Surrogate-model predictions

## Fm-3m NiSi2(110) on I4/mmm OsAl2(001)
ML-predicted r2SCAN+rVV10 results
remark: this method failed a lab check: work of separation
work of separation per unit area: 2.3 J m-2

## ditungsten boride (001) on a VRh3(100) substrate
ML-predicted r2SCAN+rVV10 results
work of separation per unit area: 6.9 J m-2

## K3OI(100) on a barium triselenide (001) substrate
ML-predicted r2SCAN+rVV10 results
work of separation per unit area: 0.6 J m-2

## copper(111) on an Y2BiO2(101) substrate
ML-predicted r2SCAN+rVV10 results
work of separation per unit area: 1.4 J m-2

## Fm-3m Au(100) on Fd-3m LuIr2(100)
ML-predicted r2SCAN+rVV10 results
work of separation per unit area: 3.5 J m-2

## P4/nmm ZrS(001) on P-42m AgIn5Se8(001)
ML-predicted r2SCAN+rVV10 results
remark: this method failed a lab check: work of separation
work of separation per unit area: 0.4 J m-2

## gold(100) on a boron(11-20) substrate
ML-predicted r2SCAN+rVV10 results
remark: this method failed a lab check: work of separation
work of separation per unit area: 2.6 J m-2

## lead(001) coating on Zr-terminated zirconium diboride (0001)
ML-predicted r2SCAN+rVV10 results
remark: this method has passed no lab check, and failed one on pairs that react
interface separation energy: 2.5 J m-2

## Cmcm CrB(021) on Pnma SnS(100)
ML-predicted r2SCAN+rVV10 results
remark: this method failed a lab check: work of separation
work of separation per unit area: 2.6 J m-2

## hafnium monosilicide (001) on a silicon(111) substrate
ML-predicted r2SCAN+rVV10 results
remark: this method failed a lab check: work of separation
work of separation per unit area: 3 J m-2

## Pm(0001) on a tantalum carbide (100) substrate
ML-predicted r2SCAN+rVV10 results
work of separation per unit area: 2.6 J m-2

## Sb(0001) on Ta2B(101) (CuAl2 structure)
ML-predicted r2SCAN+rVV10 results
remark: this method has passed no lab check, and failed one on pairs that react
interface separation energy: 2.4 J m-2

## praseodymium dihydride (110) on a TmMg(100) substrate
ML-predicted r2SCAN+rVV10 results
work of separation per unit area: 1.8 J m-2

## lithium(110) on an Ir3Ge7(110) substrate
ML-predicted r2SCAN+rVV10 results
work of separation per unit area: 2.2 J m-2

## copper indium diselenide (110) on a magnesium silicon arsenide (001) substrate
ML-predicted r2SCAN+rVV10 results
work of separation per unit area: 0.8 J m-2

## cubic tantalum nitride (100) on a TiPtSn(100) substrate
ML-predicted r2SCAN+rVV10 results
remark: this method failed a lab check: work of separation
work of separation per unit area: 2 J m-2

## yttrium scandate (001) on a lanthanum chromite (100) substrate
ML-predicted r2SCAN+rVV10 results
work of separation per unit area: 3.3 J m-2

## SrPd5(10-10) on a LiZn(111) substrate
ML-predicted r2SCAN+rVV10 results
work of separation per unit area: 3 J m-2

## tin(100) on a dysprosium dihydride (111) substrate
ML-predicted r2SCAN+rVV10 results
work of separation per unit area: 1.4 J m-2

## tantalum ditelluride (20-1) on a molybdenum trioxide (100) substrate
ML-predicted r2SCAN+rVV10 results
remark: this method failed a lab check: work of separation
work of separation per unit area: 0.3 J m-2

## Nb5Ge3(110) on a Ta2Ni(211) substrate
ML-predicted r2SCAN+rVV10 results
work of separation per unit area: 4.5 J m-2

## Hf5Ge3(10-10) on a hafnium disulfide (0001) substrate
ML-predicted r2SCAN+rVV10 results
remark: this method failed a lab check: work of separation
work of separation per unit area: 2 J m-2

## Hf5Ge3(10-11) on a cubic cadmium sulfide (110) substrate
ML-predicted r2SCAN+rVV10 results
remark: this method failed a lab check: work of separation
work of separation per unit area: 1.9 J m-2

## Pm-3m YbIn(110) on Cmcm InVO4(011)
ML-predicted r2SCAN+rVV10 results
remark: this method failed a lab check: work of separation
work of separation per unit area: 2.2 J m-2